These calculated values have been blurred a little, so none is exact

Formula	Symmetry	System	Theory	Remark	Result
theta-Al2O3	C2/m	Hf_Al-N_O pair	approximate HSE06	-	binding energy of the -1 complex 0.51 eV
HfO2	Pca21	tantalum at a hafnium site beside magnesium on the hafnium site	approximate HSE06	-	binding energy (positive if they attract) (Mg_Hf(-2) + Ta_Hf(+1) → Mg_Hf–Ta_Hf(-1)) 0.79 eV
hafnon, HfSiO4	-	Al-on-Si substitution as a nearest neighbour of substitutional B on the Si site	approximate HSE06	the host may rearrange around Al_Si–B_Si(+1); Al_Si–B_Si can rearrange into a lower defect	association energy for Al_Si(0) + B_Si(+1) → Al_Si–B_Si(+1) 0.78 eV
baddeleyite (ZrO2)	-	Ca replacing a Zr atom paired with Ga at a Zr site	approximate HSE06	the host may rearrange around Ca_Zr–Ga_Zr(+1); a lower state of Ca_Zr–Ga_Zr(+1) may be missing; the host may rearrange around Ca_Zr(0); the host may rearrange around Ga_Zr(+2)	binding energy (positive if they attract) (Fermi level at the host's own trapped hole's level) 1.23 eV
wurtzite GaN	-	calcium in place of one gallium atom paired with a gallium vacancy	approximate HSE06	Ca_Ga–v_Ga can rearrange into a lower defect	binding energy associated with Ca_Ga(-1) + v_Ga(-2) → Ca_Ga–v_Ga(-3) -0.81 eV
HfZrO4	Pc	vacancy on the O sublattice and a single Hf vacancy side by side, an ordered alloy	approximate HSE06	the host may rearrange around v_Hf–v_O(0); v_Hf(0) can rearrange into a lower defect; the host may rearrange around v_Hf(0); v_Hf can rearrange into a lower defect	binding energy (positive if they attract) (between neutral defects) 6.45 eV
beta-Si3N4	-	substitutional Si on the N site as a nearest neighbour of substitutional B on the Si site	approximate HSE06	B_Si–Si_N(0) can rearrange into a lower defect; B_Si–Si_N can rearrange into a lower defect	binding energy associated with B_Si(-1) + Si_N(+1) → B_Si–Si_N(0) 1.59 eV
4H-SiC	-	complex of the C_Si substitutional defect and the Si vacancy at nearest-neighbour separation	approximate HSE06	C_Si–v_Si can rearrange into a lower defect; v_Si can rearrange into a lower defect	binding energy of the pair in charge state 0 0.62 eV
cubic GaAs	-	N substituting for As and the S-on-As substitution on neighbouring sites	approximate HSE06	-	pair binding energy at total charge +1 0.68 eV
α-quartz SiO2	-	P_Si-H_i complex	approximate HSE06	-	fixed-charge binding energy (q = 0) 1.92 eV
wurtzite BeO	P63mc	nearest-neighbor pair of an O vacancy and B replacing a Be atom	approximate HSE06	B_Be–v_O can rearrange into a lower defect	binding energy for B_Be(+1) + v_O(+2) → B_Be–v_O(+3) -1.16 eV
crystalline InGaZnO4, with Ga and Zn ordered in rows	-	W_In-V_Ga complex	approximate HSE06	W_In–v_Ga can rearrange into a lower defect; W_In(+3) may not be converged; v_Ga(-2) can rearrange into a lower defect; v_Ga can rearrange into a lower defect	binding energy (positive if they attract) (W_In(+3) + v_Ga(-2) → W_In–v_Ga(+1)) 2.06 eV